Surrogate-model predictions

Q: What does ML-estimated r²SCAN+rVV10 give for a film of cubic Fe(110) on cubic InP(111)A (remark: this method failed a lab check: work of separation)?
A: The ideal work of separation is 2.67 J/m².

Task: estimate the ML-estimated r²SCAN+rVV10 result for a film of tetragonal Pt₂Si(112) on bct In(110).
Answer: ideal work of separation 2.32 J/m²

Q: What does ML-estimated r²SCAN+rVV10 give for R-3m Ti8C5(01-12) on Fm-3m SrCl2(111) (remark: this method failed a lab check: work of separation)?
A: The ideal work of separation is 0.46 J/m².

Task: estimate the ML-estimated r²SCAN+rVV10 result for a film of trigonal Ti₆O(101̄0) on β-Ta₂N(101̄0).
Answer: ideal work of separation 5.98 J/m²

Q: What does ML-estimated r²SCAN+rVV10 give for Pa-3 PdAs2(100) on Fm-3m MgS(100) (remark: this method failed a lab check: work of separation)?
A: The ideal work of separation is 0.42 J/m².

Task: estimate the ML-estimated r²SCAN+rVV10 result for a film of zircon-type TaBO₄(100) on cubic KZnF₃(110).
Answer: ideal work of separation 1.81 J/m²

Q: What does ML-estimated r²SCAN+rVV10 give for the Be(0001)/Ca-terminated CaSnO₃(010) (orthorhombic perovskite structure) interface (remark: this method failed a lab check: a work of adhesion's change between two substrates)?
A: The ideal work of separation is 1.48 J/m².

Q: What does ML-estimated r²SCAN+rVV10 give for a film of orthorhombic Cu₂GeTe₃(121) on tetragonal V₈N(100)?
A: The ideal work of separation is 3.1 J/m².

Q: What does ML-estimated r²SCAN+rVV10 give for Fm-3m HoTe(100) on Pmmn TaNi3(010)?
A: The ideal work of separation is 2.97 J/m².

Task: estimate the ML-estimated r²SCAN+rVV10 result for a film of full-Heusler Co₂FeAl(110) on wurtz-stannite AgCd₂GaS₄(100) (remark: this method failed a lab check: work of separation).
Answer: ideal work of separation 1.79 J/m²

Q: What does ML-estimated r²SCAN+rVV10 give for a film of B3 AlSb(111)B on cubic PbS(111)?
A: The ideal work of separation is 1.17 J/m².

Task: estimate the ML-estimated r²SCAN+rVV10 result for Fd-3m LaRh2(111) on Pm-3m VTc(111).
Answer: ideal work of separation 3.6 J/m²

Q: What does ML-estimated r²SCAN+rVV10 give for a film of hexagonal VB₂(101̄2) on tetragonal CuAl₂(101)?
A: The ideal work of separation is 3.2 J/m².

Q: What does ML-estimated r²SCAN+rVV10 give for Sc(0001) on W5Si3(101) (W5Si3 structure) (remark: this method has passed no lab check, and failed one on pairs that react)?
A: The ideal work of separation is 4.05 J/m².

Q: What does ML-estimated r²SCAN+rVV10 give for a film of tetragonal Ta₅Si₃(101) on orthorhombic Pd₂B(110)?
A: The ideal work of separation is 3.6 J/m².

Task: estimate the ML-estimated r²SCAN+rVV10 result for a film of cubic YPo(100) on tetragonal Sr₄As₂O(001) (remark: this method failed a lab check: work of separation).
Answer: ideal work of separation 0.32 J/m²